Estimates for ideal, clean interfaces

Calculations on cubic MgS(100)/orthorhombic LiC(011) with estimated r²SCAN+rVV10 yield an ideal work of separation (W_sep) of 0.72 J/m².
With estimated r²SCAN+rVV10, we obtain for tetragonal LaOF(101)/trigonal BaMg2Sb2(0001) an ideal work of separation (W_sep) of 0.97 J/m².
Calculations on hexagonal Nb2AlC(0001)/cubic ScSe(100) with estimated r²SCAN+rVV10 yield an ideal work of separation (W_sep) of 2.4 J/m².
Calculations on Fm-3m Pd(100) on P63/mmc Ti2InN(10-10) with estimated r²SCAN+rVV10 yield an ideal work of separation (W_sep) of 3.09 J/m².
Calculations on Cmcm LaRh(001) on P4mm BaTiO3(110) with estimated r²SCAN+rVV10 (remark: this method failed a lab check: work of separation) yield an ideal work of separation (W_sep) of 1.79 J/m².
Calculations on pyrochlore La2Sn2O7(100)/hexagonal GaN(11-20) with estimated r²SCAN+rVV10 yield an ideal work of separation (W_sep) of 1.62 J/m².
Calculations on Pm-3m TmMg(100) on Pna21 ZnSiN2(100) with estimated r²SCAN+rVV10 (remark: this method failed a lab check: work of separation) yield an ideal work of separation (W_sep) of 2.97 J/m².
Calculations on Ir(001)/YF3(001) (β-YF3 type) with estimated r²SCAN+rVV10 (remark: this method failed a lab check: a work of adhesion's change between two substrates) yield a separation work of 0.89 J/m².
Calculations on tetragonal TiAl3(112)/orthorhombic SrSn(001) with estimated r²SCAN+rVV10 yield an ideal work of separation (W_sep) of 1.3 J/m².
With estimated r²SCAN+rVV10, we obtain for tetragonal CoGa3(001)/cubic TiC(100) an ideal work of separation (W_sep) of 2.38 J/m².
Calculations on hexagonal Hf5Ge3(10-10)/tetragonal Mn2Au(001) with estimated r²SCAN+rVV10 yield an ideal work of separation (W_sep) of 3.49 J/m².
Calculations on trigonal CaIr2P2(0001)/rhombohedral MoS2(0001) with estimated r²SCAN+rVV10 yield an ideal work of separation (W_sep) of 0.67 J/m².
With estimated r²SCAN+rVV10, we obtain for orthorhombic YGe(010)/cubic CdS(110) (remark: this method failed a lab check: work of separation) an ideal work of separation (W_sep) of 1.4 J/m².
With estimated r²SCAN+rVV10, we obtain for tetragonal PbTiO3(100)/tetragonal InGaP2(100) [zincblende (110)] an ideal work of separation (W_sep) of 0.78 J/m².
With estimated r²SCAN+rVV10, we obtain for hexagonal AuSn(0001)/tetragonal CuAl2(110) an ideal work of separation (W_sep) of 2.48 J/m².
Calculations on C15 NdPt2(111)/rhombohedral NaBiO3(0001) with estimated r²SCAN+rVV10 (remark: this method failed a lab check: work of separation) yield an ideal work of separation (W_sep) of 3.74 J/m².
With estimated r²SCAN+rVV10, we obtain for hexagonal Pm(0001)/cubic ScAl3(111) an ideal work of separation (W_sep) of 2.32 J/m².
Calculations on monoclinic Ga4GeO8(001)/cubic GaSb(110) with estimated r²SCAN+rVV10 yield an ideal work of separation (W_sep) of 0.96 J/m².
Calculations on rhombohedral MoB2(01-12)/layered LiNbO2(0001) with estimated r²SCAN+rVV10 (remark: this method failed a lab check: work of separation) yield an ideal work of separation (W_sep) of 1.48 J/m².
Calculations on orthorhombic IrGe(101)/tetragonal TiSb2(101) with estimated r²SCAN+rVV10 yield an ideal work of separation (W_sep) of 2.08 J/m².
Calculations on P42/n Nb3Si(110) on Fm-3m Au(111) with estimated r²SCAN+rVV10 yield an ideal work of separation (W_sep) of 3.86 J/m².
Calculations on cubic AcH2(110)/orthorhombic LaYO3(001) with estimated r²SCAN+rVV10 (remark: this method failed a lab check: work of separation) yield an ideal work of separation (W_sep) of 1.25 J/m².
With estimated r²SCAN+rVV10, we obtain for C2/m Nb2Se(100) on Fm-3m Co2MnSi(110) an ideal work of separation (W_sep) of 2.55 J/m².
Calculations on tetragonal V5Si3(110)/scheelite-type ZrGeO4(001) with estimated r²SCAN+rVV10 (remark: this method failed a lab check: work of separation) yield an ideal work of separation (W_sep) of 2.31 J/m².
With estimated r²SCAN+rVV10, we obtain for Fm-3m Pt(111) on Pm-3m TiIr3(111) an ideal work of separation (W_sep) of 5.18 J/m².
Calculations on α2-Ti3Al(10-10)/β-Ta2N(11-2-1) with estimated r²SCAN+rVV10 yield an ideal work of separation (W_sep) of 4.32 J/m².
Calculations on P-6m2 MoP(10-11) on Pnma SrCaSi(101) with estimated r²SCAN+rVV10 (remark: this method failed a lab check: work of separation) yield an ideal work of separation (W_sep) of 2.01 J/m².
With estimated r²SCAN+rVV10, we obtain for tetragonal SrGa4(112)/hexagonal TaB2(10-12) an ideal work of separation (W_sep) of 2.67 J/m².
With estimated r²SCAN+rVV10, we obtain for Au(001)/Sr-ended SrVO3(001) (cubic perovskite type) (remark: this method has passed no lab check, and failed one on pairs that react) a separation work of 1.26 J/m².
Calculations on P63/mmc MnTe(0001) on R-3m SrCN2(01-12) with estimated r²SCAN+rVV10 yield an ideal work of separation (W_sep) of 0.31 J/m².
Calculations on Fdd2 Au2O3(010) on Fm-3m AgCl(110) with estimated r²SCAN+rVV10 yield an ideal work of separation (W_sep) of 1.6 J/m².
Calculations on orthorhombic Co2Si(100)/cubic PdCu3(110) with estimated r²SCAN+rVV10 yield an ideal work of separation (W_sep) of 4.12 J/m².